# Output of a DFT surrogate for materials that may not exist

- TiSi-terminated Ti5Si3(10−11) (Mn5Si3 structure)–Pt(001) interface: ML-r2SCAN+rVV10 (remark: this method failed a lab check) work of separation W_sep 5.31 J m⁻²